Output of a DFT surrogate for real and hypothetical materials.

the ML HfSe2/Mg(0001) interface was studied in ML-r²SCAN+rVV10 with HSE06 band edges (remark: this method failed a lab check), where its φ_Bn equals 0.19 eV.
Within ML-r²SCAN+rVV10 with HSE06 band edges, the ML MoS2/RhTe2 interface (remark: this method failed a lab check) is found to have a φ_Bn of 0.81 eV.
Within ML-r²SCAN+rVV10 with HSE06 band edges, the ML SnS/Sc(10-10) interface (remark: this method failed a lab check) is found to have a φ_Bn of 0.80 eV.
the ML HfS2/Zn(10-10) interface was studied in ML-r²SCAN+rVV10 with HSE06 band edges (remark: this method failed a lab check), where its φ_Bn equals 0.29 eV.